ML estimates for possibly hypothetical materials.

* Ca4LaIr [I4/m]: ML-r2SCAN permittivity at 633 nm (ε1) -5.9
* AgHf2Be [Fm-3m]: ML-r2SCAN permittivity at 633 nm (ε1) -2.2
* TiNbAu2 [P4mm]: ML-r2SCAN permittivity at 633 nm (ε1) 1.5
* Ta4NiAl [I422]: ML-r2SCAN permittivity at 633 nm (ε1) 0.7
* La3CuAg3 [Imm2]: ML-r2SCAN permittivity at 633 nm (ε1) -9.5
* WRu3 [Pmma]: ML-r2SCAN permittivity at 633 nm (ε1) 0.7
* GeVO2 [P-6m2]: ML-r2SCAN permittivity at 633 nm (ε1) -7.4
* LaRhCuAu [Pmmm]: ML-r2SCAN permittivity at 633 nm (ε1) 1.8
* HfAuGe2 [Pbam]: ML-r2SCAN permittivity at 633 nm (ε1) -0.8
* YbMnSi [Pnma]: ML-r2SCAN permittivity at 633 nm (ε1) 6.0
* Sr2Au5In5 [Pmmm]: ML-r2SCAN permittivity at 633 nm (ε1) -12.6
* InMg2Nb6 [P4_2/mmc]: ML-r2SCAN permittivity at 633 nm (ε1) -3.0